Learned estimates of DFT results for materials that may not exist

ML-DFT (r2SCAN) predicts that trigonal NiZnIn₄ (space group P-3m1, no. 164) has a reflectance (450 nm) of 73.2 %. ML-DFT (r2SCAN) gives La2Mn4SnMo3 (space group P-4m2) a reflectance (450 nm) of 52.9 %. ML-DFT (r2SCAN) predicts that hexagonal CaAl₂ (space group P6₃/mmc, no. 194) has a reflectance (450 nm) of 59.6 %. ML-DFT (r2SCAN) predicts that hexagonal ReGa₂ (space group P6/mmm, no. 191) has a reflectance (450 nm) of 41.3 %. ML-DFT (r2SCAN) predicts that NbMg4Ir (space group Pmma) has a reflectance (450 nm) of 52.9 %. ML-DFT (r2SCAN) predicts that monoclinic BaLa₃In₂Sn₂Rh₈ (space group Pc, no. 7) has a reflectance (450 nm) of 47.8 %. ML-r2SCAN+U gives RbTi4O8 (space group I4/m) a reflectance (450 nm) of 12.2 %. ML-DFT (r2SCAN) predicts that Nd2PdPb (space group I4/mcm) has a reflectance (450 nm) of 47.0 %. ML-DFT (r2SCAN) gives monoclinic MgScTi₂N₄ (space group P2/m, no. 10) a reflectance (450 nm) of 32.0 %. ML-DFT (r2SCAN) gives tetragonal Sr₂Cu₃AgSb₄ (space group P-4m2, no. 115) a reflectance (450 nm) of 46.7 %. ML-DFT (r2SCAN) gives tetragonal CoCu₂Al₄ (space group I4/mmm, no. 139) a reflectance (450 nm) of 56.0 %. ML-DFT (r2SCAN) predicts that Ca2Ga3NiSnPb (space group I4mm) has a reflectance (450 nm) of 56.7 %.